# ML estimates for known or invented materials (not simulated directly)

- AuGa on InP(001): ML-r2SCAN interface energy 0.6 J/m²
- YCu5 on 3C-SiC(001): ML-r²SCAN with HSE06 band edges (remark: this method failed a lab check) electron barrier 0.5 eV
- MgSb4Se7 in P-3m1, No. 164: ML-r²SCAN and r²SCAN+rVV10 static permittivity 100
- a-Pb0.62Y0.24Zr0.14O1.17N0.06: ML-r²SCAN+rVV10 (remark: a learned potential made the glass) formation energy -2.2 eV/atom
- single-layer MoS2 contacted by Y (0001): ML-r²SCAN+rVV10 with HSE06 band edges (remark: this method failed a lab check) electron barrier 0.5 eV
- Zn3MoO6 in P1, No. 1: ML-r2SCAN static permittivity 20
- single-layer ZrS3 contacted by Ag (110): ML-r²SCAN+rVV10 with HSE06 band edges (remark: this method failed a lab check) electron barrier 0.1 eV
- Nb3Cr2Co3C in P63/mcm, No. 193, (21-30) face: ML-r2SCAN work function 4.1 eV
- TaSc2Al4 in I4/mmm, No. 139: ML-r2SCAN plasma frequency 3.8 eV
- monoclinic ScTaO4 (110) on top of tetragonal BaTe2 (112): ML-r²SCAN+rVV10 with HSE06 band edges valence offset (film less substrate) -3.8 eV
- single-layer GeSe contacted by Co (10-10): ML-r²SCAN+rVV10 unrelaxed work of separation 3.1 J/m²
- Sc4GaTe in P4/nmm, No. 129: ML-r²SCAN+rVV10 bulk modulus 74 GPa
- a-Si0.9Al0.1O1.39N0.37: an ML model of a learned potential density 2.5 g/cm³
- NbRh3 on F-terminated diamond(110): ML-r2SCAN interface energy -2.4 J/m²
- a-Sr0.52W0.4Si0.08O0.27N1.07: ML-r²SCAN+rVV10 (remark: a learned potential made the glass) formation energy -1.6 eV/atom
- a-In2O3-SnO2-ZnO (35.1 mol% In2O3 and 5.4 mol% ZnO, balance SnO2): ML-r²SCAN+rVV10 (remark: a learned potential made the glass) density 6.7 g/cm³
- hexagonal MoTe2 (0001) on top of hexagonal CdSe (10-10): ML-r²SCAN+rVV10 (remark: this method failed a lab check) work of separation 0.3 J/m²
- amorphous N50Ti25Ba25 oxide: ML-r²SCAN with HSE06's shift (remark: a learned potential made the glass; this method failed a lab check) estimated Tauc gap 4.1 eV
- amorphous Si70Ga30 oxide: ML-r²SCAN+rVV10 (remark: a learned potential made the glass) density 2.8 g/cm³
- Sr0.5Ca0.5Zr0.75Hf0.25O3/BaTiO3 heterojunction on LaScO3(001): an ML model of a dielectric-dependent hybrid with spin–orbit coupling (remark: this method failed a lab check) electron barrier from the first layer into the second -2.1 eV
- Co2CuNi3Bi2O10 in Pm, No. 6: ML-r²SCAN+U hole mass 3.1 m_e
- a-SiO2–Y2O3–Ta2O5 (60.1 mol% SiO2, 22.4 mol% Y2O3, 17.5 mol% Ta2O5): ML-HSE06 (remark: a learned potential made the glass) estimated gap with tail states 5.2 eV
- Pd (111) deposited on A-type sesquioxide-structured La2O3 (0001): ML-r²SCAN+rVV10 with HSE06 band edges electron barrier 2.9 eV
- Bi2NiAl4O10 in C2/c, at 300 K: ML-r²SCAN+U isotopically pure lattice thermal conductivity 4 W/(m K)